These calculated values have been blurred a little, so none is exact.

Within the approximate HSE06 approximation, the binding energy (> 0 is attractive) for Fermi level at the valence band maximum for the Sn-C pair (SnIn–CP) in zinc blende InP takes the value about 0.33 eV.
The approximate HSE06 result for the binding energy (> 0 is attractive) for Sc_{Hf} (q = -1) + Ta_{Hf} (q = -3) -> (Sc_{Hf}-Ta_{Hf}) (q = -4) of Sc on Hf's site next to Ta on Hf's site in HfZrO4 (Pc, an ordered alloy) (remark: some electrons of Sc_Hf–Ta_Hf(-4) may be the host's own; some electrons of Ta_Hf(-3) may be the host's own) is -0.2 eV.
In approximate PBE0, the binding energy (> 0 is attractive) for Mg_{Zn} (q = 0) + Sn_{In} (q = +1) -> (Mg_{Zn}-Sn_{In}) (q = +1) associated with the Sn-Mg pair (SnIn–MgZn) in ZnGaInO₄ (P2/m, an ordered alloy) is 0.0 eV.
For a system consisting of the Sb-P pair (SbSi–PSi) in Si-I, the approximate HSE06 binding energy (> 0 is attractive) for P_{Si} (q = +1) + Sb_{Si} (q = +1) + e⁻ -> (P_{Si}-Sb_{Si}) (q = +1) is 0.1 eV.
We consider the P-Nb pair (PS–NbMo) in molybdenite (MoS₂) (P6₃/mmc), for which the approximate HSE06 binding energy (> 0 is attractive) for Fermi level at the valence band maximum is -0.3 eV.
For W on Hf's site next to interstitial O in monoclinic HfO2 (P21/c), we find the approximate HSE06 binding energy (> 0 is attractive) for W_{Hf} (q = +2) + Oᵢ (q = +1) -> (W_{Hf}-Oᵢ) (q = +3) to be about -0.89 eV.
For the H-Te pair (Hᵢ–Te_{As}) in zinc blende AlAs (F4̄3m) (remark: Te_As–H_i(+2) is lower with its parts further apart), the approximate r2SCAN binding energy (> 0 is attractive) for Te_{As} (q = +1) + Hᵢ (q = +1) -> (Te_{As}-Hᵢ) (q = +2) is -0.38 eV.
We report the approximate HSE06 binding energy (> 0 is attractive) for Fermi level in the middle of the gap for the Si-Ge pair (SiN–GeSi) in beta-Si₃N₄ (P6₃/m) (remark: Ge_Si–Si_N can rearrange into a lower defect) as about 1.7 eV.
If approximate HSE06 is used for the O-C pair (Oᵢ–C_{Si}) in alpha-quartz SiO₂, the resulting binding energy (> 0 is attractive) for C_{Si} (q = 0) + Oᵢ (q = +1) -> (C_{Si}-Oᵢ) (q = +1) is about 2.26 eV.
Approximate HSE06 puts the binding energy (> 0 is attractive) for Fermi level in the middle of the gap for the Na-Ge pair (Naᵢ–Ge_{Si}) in diamond cubic Si at about 0.07 eV.
If approximate HSE06 is used for the vacancy-Mg pair (VO–MgZr) in monoclinic ZrO₂ (P2₁/c) (remark: the host may rearrange around Mg_Zr–v_O(+2)), the resulting binding energy (> 0 is attractive) for Mg_{Zr} (q = 0) + Vac_{O} (q = +2) -> (Mg_{Zr}-Vac_{O}) (q = +2) is 0.82 eV.
At the approximate HSE06 level, the binding energy (> 0 is attractive) for Al_{Zr} (q = -1) + N_{O} (q = -1) -> (Al_{Zr}-N_{O}) (q = -2) for the N-Al pair (NO–AlZr) in monoclinic ZrO₂ (P2₁/c) is -0.12 eV.
For the H-N pair (Hᵢ–N_{O}) in cubic Y₂O₃, we find the approximate PBE0 binding energy (> 0 is attractive) for N_{O} (q = -1) + Hᵢ (q = +1) -> (N_{O}-Hᵢ) (q = 0) to be 1.5 eV.
For the binding energy (> 0 is attractive) for As_{Ge} (q = +1) + Vac_{Ge} (q = 0) -> (As_{Ge}-Vac_{Ge}) (q = +1) for the vacancy-As pair (VGe–AsGe) in tetragonal GeO₂ (remark: As_Ge–v_Ge(+1) can rearrange into a lower defect; the host may rearrange around As_Ge–v_Ge(+1); As_Ge–v_Ge can rearrange into a lower defect; v_Ge(0) can rearrange into a lower defect; the host may rearrange around v_Ge(0); v_Ge can rearrange into a lower defect), the approximate r2SCAN value is about 0.64 eV.
[approximate HSE06] The binding energy (> 0 is attractive) for Fermi level at the valence band maximum for the Ga-Al pair (GaSi–AlSi) in alpha-quartz SiO₂ (remark: the host may rearrange around Al_Si–Ga_Si(+1)) is about 0.36 eV.
According to approximate PBE0, the binding energy (> 0 is attractive) for C_{B} (q = +1) + O_{N} (q = +1) -> (C_{B}-O_{N}) (q = +2) for the O-C pair (ON–CB) in c-BN equals about -1.37 eV.
